Rough figures, taken from calculations and perturbed at random

θ-Al2O3, N_O–N_O pair
functional: approximate HSE06
binding energy (positive if they attract) (N_O(+1) + N_O(+1) → N_O–N_O(+2)): 2.33 eV

m-HfO2, H_i–La_Hf pair
functional: approximate HSE06
remark: the host may rearrange around La_Hf–H_i(+2); the host may rearrange around La_Hf(+2)
binding energy (positive if they attract) (Fermi level at the host's own trapped hole's level): 0.03 eV

β-Ga2O3 (C2/m), C on O's site next to Ti on Ga's site
functional: approximate HSE06
remark: C_O–Ti_Ga(+6) has rearranged away from the named sites; C_O–Ti_Ga(+6) may not be converged; the host may rearrange around C_O–Ti_Ga(+6); C_O(+5) may not be converged
binding energy (positive if they attract) (Fermi level at the host's own trapped hole's level): -1.33 eV

AlN, O_N–Ga_Al pair
functional: approximate HSE06
binding energy (positive if they attract) (between neutral defects): 0.45 eV

Si, N_i–Te_Si pair
functional: approximate HSE06
binding energy (positive if they attract) (between neutral defects): 1.63 eV

wurtzite GaN (P63mc), As on N's site next to Sn on Ga's site
functional: approximate HSE06
binding energy (positive if they attract) (between neutral defects): -0.41 eV

C (Fd-3m), Ge on C's site next to interstitial C
functional: approximate HSE06
binding energy (positive if they attract) (between neutral defects): 1.82 eV

low quartz (O2Si), C_O–As_Si pair
functional: approximate HSE06
remark: As_Si–C_O(+1) can rearrange into a lower defect; As_Si–C_O can rearrange into a lower defect
binding energy (positive if they attract) (As_Si(+1) + C_O(0) → As_Si–C_O(+1)): 1.86 eV

wurtzite ZnO (P63mc), Ag on Zn's site next to F on O's site
functional: approximate HSE06
binding energy (positive if they attract) (Ag_Zn(0) + F_O(+1) → Ag_Zn–F_O(+1)): 0.42 eV

GaInO4Zn (#10), Sn_Ga–Si_Ga pair, long-range-ordered alloy
functional: approximate HSE06
binding energy (positive if they attract) (Fermi level at the conduction band's bottom): -0.35 eV

AsGa, H_i–Sn_Ga pair
functional: approximate HSE06
binding energy (positive if they attract) (Sn_Ga(+1) + H_i(+1) → Sn_Ga–H_i(+2)): -0.76 eV

3C-CSi, N_C–N_C pair
functional: approximate HSE06
binding energy (positive if they attract) (Fermi level at mid-gap): -0.47 eV